Ru2Fe2GeSi (P31m) by ML-DFT-r2SCAN => incompressibility 211 GPa
MnCo2P4I2 (C2/c) by ML-r2SCAN+D4 => incompressibility 67 GPa
La3Mg3In2Sn4Au12 (P3m1) by ML-DFT-r2SCAN => plasma frequency 3.68 eV
Ru host with Rh solute at T = 850 K by ML-DFT-r2SCAN => free energy of grain boundary segregation -0.18 eV